Properties predicted by machine learning for materials that may not exist (not calculations):

Calculations on Zr8SiPtC2N2 (Imm2, #44) with ML-r2SCAN yield a g(E_F) of 0.452 per eV per atom.
With ML-r2SCAN, we obtain for Sr2PdAuAl4 (P1, #1) a g(E_F) of 0.416 per eV per atom.
Calculations on Te6BP2 (P-62m, #189) with ML-r2SCAN yield a g(E_F) of 0.334 per eV per atom.
With ML-r2SCAN, we obtain for ordered Sr2Hf1.5Zr1.5Zn3Cu2 (P4mm, #99) a g(E_F) of 0.570 per eV per atom.
With ML-r2SCAN, we obtain for YHfSbIr (F-43m) a g(E_F) of 0.704 per eV per atom.
Calculations on Y3ZnAl3Sn2 (P-62m, #189) with ML-r2SCAN yield a g(E_F) of 0.352 per eV per atom.
Calculations on Sr4Au (Pm-3m, #221) with ML-r2SCAN yield a g(E_F) of 0.77 per eV per atom.
With ML-r2SCAN, we obtain for CaRh2Sn2N (P4/mmm, #123) a g(E_F) of 0.427 per eV per atom.
With ML-r2SCAN, we obtain for ordered Hf2.5Zr0.5Zn2 (P4/mmm, #123) a g(E_F) of 0.480 per eV per atom.
Calculations on YNiAg (Pnma, #62) with ML-r2SCAN yield a g(E_F) of 0.544 per eV per atom.
With ML-r2SCAN, we obtain for La3Co3Bi (P63/m) a g(E_F) of 0.507 per eV per atom.
Calculations on Re5PtB (Cmcm, #63) with ML-r2SCAN yield a g(E_F) of 0.588 per eV per atom.
With ML-r2SCAN, we obtain for Ir5Ga (P4/mmm, #123) a g(E_F) of 0.87 per eV per atom.
Calculations on Sc2PdGe3 (P63/mmc, #194) with ML-r2SCAN yield a g(E_F) of 0.361 per eV per atom.
Calculations on WCrB (P-4m2, #115) with ML-r2SCAN yield a g(E_F) of 0.584 per eV per atom.
Calculations on BeCo4Ag (F-43m, #216) with ML-r2SCAN yield a g(E_F) of 0.669 per eV per atom.
With ML-r2SCAN, we obtain for CoIrMn2 (P4/mmm, #123) a g(E_F) of 0.544 per eV per atom.
With ML-r2SCAN, we obtain for Ca5Pt2In (I4/mcm) a g(E_F) of 0.348 per eV per atom.
Calculations on Hf6Al3Zn9Ga8Pt6 (R-3m, #166) with ML-r2SCAN yield a g(E_F) of 0.222 per eV per atom.
Calculations on Cd5Bi2 (C2/c, #15) with ML-r²SCAN+rVV10 yield a g(E_F) of 0.339 per eV per atom.
With ML-r²SCAN+rVV10, we obtain for YFe4Ni3As14 (Pm, #6) a g(E_F) of 0.214 per eV per atom.
Calculations on ScTa3B8 (P6/mmm) with ML-r2SCAN yield a g(E_F) of 0.221 per eV per atom.
With ML-r2SCAN, we obtain for La2CaSn2 (P4/mbm, #127) a g(E_F) of 0.379 per eV per atom.
Calculations on Pd4In3Sb5 (P-43m, #215) with ML-r2SCAN yield a g(E_F) of 0.357 per eV per atom.
With ML-r²SCAN+rVV10, we obtain for MgTiNi (R-3m, #166) a g(E_F) of 0.559 per eV per atom.
Calculations on Zr2TiMn2Fe (I-42m, #121) with ML-r2SCAN yield a g(E_F) of 0.83 per eV per atom.
Calculations on Mn2CoB2 (Cmmm) with ML-r2SCAN yield a g(E_F) of 0.347 per eV per atom.
Calculations on AgIr4Pt3 (Pmm2, #25) with ML-r2SCAN yield a g(E_F) of 1.06 per eV per atom.
Calculations on NbMo2 (Fmmm) with ML-r2SCAN yield a g(E_F) of 0.513 per eV per atom.
Calculations on TiCu4Sn (F-43m, #216) with ML-r2SCAN yield a g(E_F) of 0.456 per eV per atom.
With ML-r2SCAN, we obtain for Mn2Hf3Ga (Cmmm, #65) a g(E_F) of 0.485 per eV per atom.
With ML-r2SCAN, we obtain for Al12Pd (R-3m, #166) a g(E_F) of 0.388 per eV per atom.